Neural-network predictions for possibly hypothetical materials (not calculations).

Formula  Space group  Theory  Least unscreened plasma energy over polarisations [eV]
Sc$_{2}$AlGe  P2$_{1}$/m  ML-r²SCAN  2.10
Y$_{8}$Mg$_{6}$Ir$_{2}$PdRu$_{2}$  R$\bar{3}$m  ML-r²SCAN  2.79
Fe$_{2}$Ir$_{3}$Ga$_{2}$  C2/m  ML-r²SCAN  3.36
LiAl$_{2}$Ru$_{3}$  P4/mmm  ML-r²SCAN  5.36
HfNi3PtB  P6/mmm  ML-r²SCAN  3.23
FePtH  P4/mmm  ML-r²SCAN  4.12
ZnIn2Ga  P4/mmm  ML-r²SCAN  9.53
La$_{23}$AgAl$_{72}$  P$\bar{6}$m2  ML-r²SCAN  1.95
Ba$_{5}$Zr$_{2}$Cu  I4/mcm  ML-r²SCAN  1.51
ZrY$_{3}$Au$_{8}$  R3m  ML-r²SCAN  2.87
Sc6SnBi  P4/mmm  ML-r²SCAN  2.82
Y$_{6}$Sc$_{7}$Ag$_{14}$Ge$_{9}$  P4/mmm  ML-r²SCAN  1.47
Hf$_{3}$Fe$_{2}$In$_{3}$  P$\bar{6}$2m  ML-r²SCAN  2.62
Rh$_{2}$Zn$_{3}$  P$\bar{3}$m1  ML-r²SCAN  4.79
Y$_{2}$LiGe$_{3}$  Fmmm  ML-r²SCAN  2.47
Ba$_{2}$La$_{4}$Ge$_{3}$N$_{2}$  I4/mmm  ML-r2SCAN+rVV10  0.53
VPd$_{4}$Ag  Pmmm  ML-r²SCAN  2.93
CoSi$_{4}$Ni$_{2}$Ir$_{2}$Au  P$\bar{4}$m2  ML-r²SCAN  3.12
Ba$_{2}$MgPt$_{3}$Zn$_{4}$  P$\bar{4}$m2  ML-r²SCAN  3.19
Y$_{4}$PAt$_{3}$  Cmmm  ML-r2SCAN+rVV10  1.63
Pt$_{8}$In$_{2}$As  Immm  ML-r²SCAN  3.43
MgIn3  Pmm2  ML-r²SCAN  8.23
GaCu$_{6}$Zn$_{6}$  Immm  ML-r²SCAN  5.38
MgAlHf2N4  C2/m  ML-r²SCAN  3.79